# Neural-network predictions (not first-principles results)

| Compound | Space group | Case | Method | Remark | Result |
|---|---|---|---|---|---|
| W(110) on Li3PO4(010) | - | - | ML-r2SCAN+rVV10 with HSE06 band edges | - | electron barrier 3.84 eV |
| Sc4As3N | P-43m | one arsenic and one scandium atom with their lattice sites swapped, charge: 0 | ML-DFT-r2SCAN | - | energy to exchange two nearby atoms 5.46 eV |
| junction between In0.1875Al0.6875Ga0.125As0.375P0.625 and AlGaAs (62.5% Al) (substrate: InP(001)) | - | - | ML-HSE06 + SOC | this method failed a lab check | hole barrier from the first layer into the second -0.23 eV |
| Cs2PdF6 | Fm-3m | (100)-oriented surface, from the bulk band edges | ML-DFT-r2SCAN | - | ionization energy 7.32 eV |
| junction between SiGe (31.25% Ge) and SiGe (50% Ge) (substrate: Si0.03125Ge0.96875(001)) | - | - | ML-HSE06 + SOC | this method failed a lab check | electron barrier from the first layer into the second 0.17 eV |
| CaIr6P4 | P-6m2 | - | ML-DFT-r2SCAN | - | estimated band gap 0.00 eV |
| Si(111) with a RuB2 overlayer | - | - | ML-r2SCAN with HSE06 band edges | this method failed a lab check | electron barrier 0.61 eV |
| Cs2RbFe(CN)6 | P21/c | - | ML-DFT-r2SCAN | without LO-TO splitting | highest zone-center phonon frequency 2200 cm-1 |
| Ra(OH)Br | Pnma | V_O center, under the most favorable growth conditions for the defect | ML-r2SCAN+rVV10 with HSE06 band edges | further charges may be stable | formation energy with Fermi level in mid gap 1.50 eV |
| amorphous Si0.8Er0.2O1.9 on SiGe3 | - | - | ML-r2SCAN with hybrid band edges | a learned potential made the glass; this method failed a lab check; 4f levels left out | electron barrier 3.53 eV |
| GaAs(001) with a MoAl5 overlayer | - | - | ML-DFT-r2SCAN | - | interface energy 1.05 J/m² |
| amorphous Ge24.4Y12O57.2N6.4 | - | - | ML-r2SCAN with HSE06's shift | a learned potential made the glass; this method failed a lab check | estimated Tauc gap 4.21 eV |